A fitted model's guesses for possibly hypothetical materials (not calculations)

| compound | space group | system | theory | result |
|---|---|---|---|---|
| Zn<sub>3</sub>TeSe<sub>2</sub>(010) | Cc, #9 | - | an ML model of the study of adsorption in HSE06+D4 (starting from r²SCAN+rVV10's structures) | adsorption energy of O by HSE06+D4 2.10 eV |
| Mg2Zn10H | Cmm2 | (010) surface | ML-RPBE | adsorption energy of H by RPBE 0.15 eV |
| CaBaSi(001) | P4/nmm, #129 | - | ML-RPBE | adsorption energy of C by RPBE 3.18 eV |
| Sn<sub>2</sub>Co<sub>2</sub>Zr(001) | P4/nmm, #129 | - | an ML model of the study of adsorption in HSE06+D4 (starting from r²SCAN's structures) | adsorption energy of F by HSE06+D4 -0.94 eV |